Surrogate-model predictions

{"formula": "ZrO2", "sg": "P21/c", "case": "vanadium migration by the interstitial mechanism, monoclinic, charge 0", "xc": "estimated r²SCAN", "migration barrier [eV]": 2.51}
{"formula": "Ag", "sg": "Fm-3m", "case": "Re migration by the vacancy mechanism, fcc, on Ag's site, paired with a vacancy of Ag", "xc": "ML-r²SCAN", "migration barrier [eV]": 1}
{"formula": "zinc blende GaP", "case": "W diffusing interstitially, q=+2", "xc": "ML-predicted r²SCAN", "migration barrier [eV]": 1.43}
{"formula": "YOF", "sg": "R-3m", "case": "Br migration by the interstitial mechanism, rhombohedral, charge -1", "xc": "ML-r²SCAN", "migration barrier [eV]": 1.24}
{"formula": "β-Ga2O3", "case": "B diffusing interstitially, q=+1", "xc": "ML-HSE", "migration barrier [eV]": 1.3}
{"formula": "ZnTe", "sg": "F-43m", "case": "Be migration by the vacancy mechanism, zinc-blende, on Zn's site, paired with a vacancy of Zn, charge -2", "xc": "surrogate r²SCAN", "migration barrier [eV]": 1.52}
{"formula": "4H-SiC", "case": "Sn diffusing interstitially, q=+4", "xc": "estimated HSE", "migration barrier [eV]": 3.59}
{"formula": "zinc blende ZnS", "case": "vacancy-mediated Si diffusion on the Zn sublattice, q=-2", "xc": "ML-estimated r²SCAN", "migration barrier [eV]": 1.85}
{"formula": "bixbyite In2O3", "case": "Ag diffusing interstitially, q=+2", "xc": "ML-r²SCAN", "migration barrier [eV]": 0.65}
{"formula": "tetragonal SnO", "case": "Te diffusing interstitially, q=+2", "xc": "surrogate r²SCAN", "migration barrier [eV]": 0.93}
{"formula": "wurtzite GaN", "case": "vacancy-mediated Nb diffusion on the Ga sublattice, q=-2", "xc": "ML-estimated r²SCAN", "migration barrier [eV]": 2.45}
{"formula": "cuprite Cu2O", "case": "Br diffusing interstitially, q=-1", "xc": "ML-estimated r²SCAN", "migration barrier [eV]": 0.25}
{"formula": "HfO2", "sg": "Pca21", "case": "Cd migration by the interstitial mechanism, polar orthorhombic, charge +2", "xc": "ML-predicted r²SCAN", "migration barrier [eV]": 1.53}
{"formula": "Ir", "sg": "Fm-3m", "case": "vanadium migration by the vacancy mechanism, fcc, on Ir's site, paired with a vacancy of Ir", "xc": "ML-r²SCAN", "migration barrier [eV]": 2.3}
{"formula": "rock salt ZrN", "case": "vacancy-mediated Ge diffusion on the N sublattice", "xc": "ML-predicted r²SCAN", "migration barrier [eV]": 3.84}
{"formula": "Nb", "sg": "Im-3m", "case": "Ga migration by the vacancy mechanism, bcc, on Nb's site, paired with a vacancy of Nb", "xc": "ML-estimated r²SCAN", "migration barrier [eV]": 0.99}